Estimates for ideal, clean interfaces

surrogate r2SCAN+rVV10 predicts that Ag(110) on Mo₃Ga(100) has a work of separation W_sep of 2.87 J/m2. surrogate r2SCAN+rVV10 gives MgCl₂(0001) on BeSe(110) a work of separation W_sep of 0.16 J/m2. surrogate r2SCAN+rVV10 gives V₂C(010) on SmRh(110) a work of separation W_sep of 3.5 J/m2. surrogate r2SCAN+rVV10 predicts that Na₃As(0001) on BaAl₂O₄(0001) has a work of separation W_sep of 2.13 J/m2. surrogate r2SCAN+rVV10 predicts that Fm-3m VN(100) on Pm-3m NbIr3(100) has a work of separation W_sep of 3.22 J/m2. surrogate r2SCAN+rVV10 gives Cu(111) on LaZn(110) a work of separation W_sep of 2.57 J/m2. surrogate r2SCAN+rVV10 predicts that Cmcm Zr3AlN(001) on Fm-3m SrCl2(111) (remark: this method failed a lab check: work of separation) has a work of separation W_sep of 0.54 J/m2. surrogate r2SCAN+rVV10 predicts that P63/mmc Be(0001) on I4/mmm K2HgO2(001) (remark: this method failed a lab check: work of separation) has a work of separation W_sep of 0.56 J/m2. surrogate r2SCAN+rVV10 gives Ti₂C(100) on PaAs₂(001) a work of separation W_sep of 2.09 J/m2. surrogate r2SCAN+rVV10 gives Sr(0001) on Mo(100) a work of separation W_sep of 1.69 J/m2. surrogate r2SCAN+rVV10 predicts that Cu₂ZnGeS₄(110) on YNiBi(110) has a work of separation W_sep of 1.42 J/m2. surrogate r2SCAN+rVV10 predicts that P-3m1 BaMg2Sb2(0001) on F-43m ZnSe(111)B has a work of separation W_sep of 1.16 J/m2. surrogate r2SCAN+rVV10 gives Pm-3m NdCd(111) on Fddd RuGa2(001) (remark: this method failed a lab check: work of separation) a work of separation W_sep of 2.59 J/m2. surrogate r2SCAN+rVV10 predicts that RuO₂(100) on ZrSi₂(001) has a work of separation W_sep of 3.65 J/m2. surrogate r2SCAN+rVV10 predicts that ThRh₃(100) on FePt(101) has a work of separation W_sep of 3.74 J/m2. surrogate r2SCAN+rVV10 predicts that Y₂C₃(110) on FeNi(100) has a work of separation W_sep of 2.81 J/m2. surrogate r2SCAN+rVV10 gives PtCoO₂(0001) on Fe₄N(110) a work of separation W_sep of 5.84 J/m2. surrogate r2SCAN+rVV10 predicts that TiW(111) [bcc (111)] on WSi₂(001) has a work of separation W_sep of 4.72 J/m2. surrogate r2SCAN+rVV10 gives SrTiO₃(100) on Nd₂O₂Se(011̄1) a work of separation W_sep of 1.55 J/m2. surrogate r2SCAN+rVV10 gives P-3m1 Ag2F(01-11) on Fm-3m LuS(100) a work of separation W_sep of 2.38 J/m2. surrogate r2SCAN+rVV10 gives Mo(110) in contact with BaSO₄(100) (remark: this method failed a lab check: a work of adhesion's change between two substrates) a work of separation W_sep of 0.82 J/m2. surrogate r2SCAN+rVV10 gives MgAg(110) on Li₂Te(111) (remark: this method failed a lab check: work of separation) a work of separation W_sep of 0.47 J/m2. surrogate r2SCAN+rVV10 gives HfC(100) on CoSn(101̄0) a work of separation W_sep of 2.27 J/m2. surrogate r2SCAN+rVV10 gives Bi₂Ir₂O₇(111) on Nb₃Pt(111) a work of separation W_sep of 4.02 J/m2. surrogate r2SCAN+rVV10 gives Ta(110) on Rb₂HgO₂(001) (remark: this method failed a lab check: work of separation) a work of separation W_sep of 0.29 J/m2. surrogate r2SCAN+rVV10 predicts that Im-3m Fe(110) on Pm-3m NbRh3(100) has a work of separation W_sep of 5.13 J/m2. surrogate r2SCAN+rVV10 predicts that CuAl₂(110) on fcc Co(110) has a work of separation W_sep of 4.04 J/m2. surrogate r2SCAN+rVV10 gives Sr(001) in contact with Sn-terminated Ti₂SnC(0001) (remark: this method has passed no lab check, and failed one on pairs that react) a work of separation W_sep of 1.83 J/m2. surrogate r2SCAN+rVV10 predicts that I41/a SrAu2O4(112) on I-4 BAsO4(100) has a work of separation W_sep of 1.24 J/m2. surrogate r2SCAN+rVV10 predicts that YNi₂(111) on LaB₆(111) has a work of separation W_sep of 2.5 J/m2. surrogate r2SCAN+rVV10 predicts that CsAgO(101) on ScPtSb(110) has a work of separation W_sep of 0.88 J/m2. surrogate r2SCAN+rVV10 gives Co₂FeAl(111) on VIr₃(111) a work of separation W_sep of 4.62 J/m2.